At the ML-r2SCAN meta-GGA level, orthorhombic LuHf₅Si₄ [Pmc2₁] shows a bulk modulus of 137 GPa.
At the ML-r2SCAN meta-GGA level, rhombohedral Y₈Sc₄Ir₃Pt₆Rh₃ [R3̄m] shows a bulk modulus of 131 GPa.